{"compound": "Zn₀.₉₃₇₅Cd₀.₀₆₂₅S₀.₃₇₅Se₀.₆₂₅/Ge (substrate: Si₀.₂₁₈₇₅Ge₀.₇₈₁₂₅(001))", "method": "ML-HSE06 + spin-orbit coupling", "remark": "this method failed a lab check", "barrier height for holes going from Zn₀.₉₃₇₅Cd₀.₀₆₂₅S₀.₃₇₅Se₀.₆₂₅ to Ge [eV]": -1.63}
{"compound": "Fe5 Li24", "space_group": "No. 217", "system": "(110) slab", "method": "ML-r2SCAN", "workfunction [eV]": 2.90}
{"compound": "I4/mmm Pt2Si(100) on Pnma SnSe(100)", "method": "ML-r2SCAN+rVV10 with HSE06 band edges", "remark": "this method failed a lab check", "φ_Bn [eV]": 0.44}
{"compound": "Ge1 O8 Zr3", "space_group": "No. 121", "system": "substitutional Se on the Zr site, at the defect's most favorable μ limit", "method": "ML-r2SCAN with HSE06 band edges", "remark": "further charges may be stable", "E_form (E_F at midgap) [eV]": 1.63}
{"compound": "monolayer PtSe2 on PtTe", "method": "ML-r2SCAN+rVV10 with HSE06 band edges", "remark": "this method failed a lab check", "φ_Bn [eV]": 0.84}
{"compound": "La2SnS", "space_group": "I4/mmm", "method": "ML-HSE06", "predicted band gap [eV]": 0.00}
{"compound": "two-layer CaPS₃", "method": "ML-r2SCAN+rVV10", "remark": "this method failed a lab check", "reversible work of separation per unit interface area [J m⁻²]": 0.203}
{"compound": "S9 V2", "space_group": "No. 2", "system": "substitutional P on the S site, at the defect's most favorable μ limit", "method": "ML-r2SCAN+rVV10 with HSE06 band edges", "remark": "further charges may be stable", "E_form (E_F at midgap) [eV]": 1.33}
{"compound": "β-Al0.75Ga1.25O3/β-Al0.75In0.25GaO3 on β-Al0.25Ga1.75O3(010)", "method": "an ML model of a dielectric-dependent hybrid + spin-orbit coupling", "remark": "this method failed a lab check", "barrier height for holes going from β-Al₀.₇₅Ga₁.₂₅O₃ to β-Al₀.₇₅In₀.₂₅GaO₃ [eV]": 0.00}
{"compound": "Al1 Ga3 O10 Sn2", "space_group": "No. 1", "method": "ML-r2SCAN", "bulk modulus B_0 [GPa]": 187}
{"compound": "amorphous Si64Al18Sr18 oxide", "method": "ML-r2SCAN+rVV10", "remark": "a learned potential made the glass", "ρ [g cm⁻³]": 2.81}
{"compound": "crystalline Ti3MoC4 on amorphous Al2O3", "method": "ML-r2SCAN", "remark": "a learned potential made the glass", "unrelaxed W_sep [J m⁻²]": 0.97}
{"compound": "Bi1 Cs1", "space_group": "No. 19", "method": "ML-r2SCAN+rVV10", "bulk modulus B_0 [GPa]": 11.5}
{"compound": "Cd(0001) coating on rock salt-type CaO(110)", "method": "ML-r2SCAN+rVV10 with HSE06 band edges", "φ_Bn [eV]": 1.97}
{"compound": "Zr2Pd4B9", "space_group": "I4/m", "system": "(123) surface", "method": "ML-r2SCAN", "adsorption energy E_ads of H at the r2SCAN level [eV]": -0.57}
{"compound": "GaN(0001) covered by Ta₅B₆", "method": "ML-r2SCAN with HSE06 band edges", "remark": "this method failed a lab check", "φ_Bn [eV]": 1.22}